Machine-learning estimates, not calculations

estimated r2SCAN+rVV10 run on In(101) on TiSi2(111) (C49 structure) (remark: this method has passed no lab check, and failed one on pairs that react) finished: W_sep = 1.35 J/m^2
estimated r2SCAN+rVV10 run on Fm-3m TaC(100) on I-42d AgGaTe2(103) (remark: this method failed a lab check: work of separation) finished: W_sep = 0.75 J/m^2
estimated r2SCAN+rVV10 run on Fm-3m Yb(100) on I4/m Hf5Te4(110) finished: W_sep = 1.32 J/m^2
estimated r2SCAN+rVV10 run on hexagonal ScB2 (10-11)/cubic FeCo (110) finished: W_sep = 4.1 J/m^2
estimated r2SCAN+rVV10 run on zircon-type HfSiO4 (110)/cubic CsH (100) finished: W_sep = 0.34 J/m^2
estimated r2SCAN+rVV10 run on trigonal Sb2Te (0001)/monoclinic CuAl (001) finished: W_sep = 1.15 J/m^2
estimated r2SCAN+rVV10 run on C11b TaNi2 (110)/cubic K2O (111) (remark: this method failed a lab check: work of separation) finished: W_sep = 1.71 J/m^2
estimated r2SCAN+rVV10 run on cubic NaCl (110)/cubic CuBr (110) finished: W_sep = 0.5 J/m^2
estimated r2SCAN+rVV10 run on rhombohedral Sb (0001)/L12 ThRh3 (111) finished: W_sep = 2.32 J/m^2
estimated r2SCAN+rVV10 run on tetragonal Mo2B (101)/Mn5Si3-type Ti5Si3 (10-11) finished: W_sep = 5.11 J/m^2
estimated r2SCAN+rVV10 run on tetragonal Ni3P (100)/orthorhombic BaPd (010) finished: W_sep = 2 J/m^2
estimated r2SCAN+rVV10 run on AgMg(110) on BaWO4(001) (scheelite structure) (remark: this method failed a lab check: a work of adhesion's change between two substrates) finished: W_sep = 0.68 J/m^2
estimated r2SCAN+rVV10 run on R-3m PtCoO2(0001) on P-3m1 Sc2C(0001) finished: W_sep = 6.35 J/m^2
estimated r2SCAN+rVV10 run on cubic YbHg (100)/bixbyite Ho2O3 (110) (remark: this method failed a lab check: work of separation) finished: W_sep = 1.86 J/m^2
estimated r2SCAN+rVV10 run on Y (0001) on a scheelite-structured CaMoO4 (112) substrate (remark: this method failed a lab check: a work of adhesion's change between two substrates) finished: W_sep = 2.96 J/m^2
estimated r2SCAN+rVV10 run on anti-ThCr2Si2-type La2BiO2 (101)/face-centered cubic Pd (100) finished: W_sep = 2.32 J/m^2
estimated r2SCAN+rVV10 run on P-Ti3AlC (100)/cation-ordered rock-salt Li3NbO4 (100) (remark: this method failed a lab check: work of separation) finished: W_sep = 2.51 J/m^2
estimated r2SCAN+rVV10 run on trigonal Ag2F (10-10)/cubic CrN (100) (remark: this method failed a lab check: work of separation) finished: W_sep = 2.32 J/m^2
estimated r2SCAN+rVV10 run on antifluorite Ir2P (110)/orthorhombic KAuO2 (001) (remark: this method failed a lab check: work of separation) finished: W_sep = 0.42 J/m^2
estimated r2SCAN+rVV10 run on orthorhombic CoB (210)/normal spinel MgIn2S4 (100) (remark: this method failed a lab check: work of separation) finished: W_sep = 1.28 J/m^2
estimated r2SCAN+rVV10 run on body-centered cubic W (110)/rhombohedral MgTiO3 (01-12) (remark: this method failed a lab check: work of separation) finished: W_sep = 2.03 J/m^2
estimated r2SCAN+rVV10 run on Sr (001) on a ζ-Fe2N-structured Mo2C (111) substrate (remark: this method has passed no lab check, and failed one on pairs that react) finished: W_sep = 1.92 J/m^2
estimated r2SCAN+rVV10 run on tetragonal Zr2Ni (101)/monoclinic Ca3V2O8 (201) (remark: this method failed a lab check: work of separation) finished: W_sep = 2.11 J/m^2
estimated r2SCAN+rVV10 run on rhombohedral NiS (10-11)/hexagonal WN (10-10) finished: W_sep = 0.88 J/m^2
estimated r2SCAN+rVV10 run on tetragonal Ba2Nb5O9 (001)/hexagonal InN (11-20) (remark: this method failed a lab check: work of separation) finished: W_sep = 2.02 J/m^2
estimated r2SCAN+rVV10 run on orthorhombic OsAs2 (101)/cubic HfPdSn (100) finished: W_sep = 2.88 J/m^2
estimated r2SCAN+rVV10 run on CrB-type NiB (111)/cubic Fe (110) finished: W_sep = 4.73 J/m^2
estimated r2SCAN+rVV10 run on Pm-3m Fe4N(110) on Pm-3m LaAlO3(110) (remark: this method failed a lab check: work of separation) finished: W_sep = 2.24 J/m^2
estimated r2SCAN+rVV10 run on tetragonal TaO2 (110)/orthorhombic Bi2TeO6 (110) (remark: this method failed a lab check: work of separation) finished: W_sep = 2.64 J/m^2
estimated r2SCAN+rVV10 run on monoclinic VS4 (11-1)/tetragonal TeO2 (100) finished: W_sep = 0.2 J/m^2
estimated r2SCAN+rVV10 run on P4mm PbTiO3(210) on I-42d AgAlTe2(110) finished: W_sep = 1.03 J/m^2
estimated r2SCAN+rVV10 run on tetragonal TiAl3 (101)/body-centered cubic Li (110) finished: W_sep = 1.99 J/m^2